compound	space group	case	functional	result
SmBO₃	No. 15	(001)-oriented surface	ML-r²SCAN	surface energy γ 0.98 J m⁻²
Zr9FeSi6	I4/m	-	ML-r²SCAN	bulk modulus B 134 GPa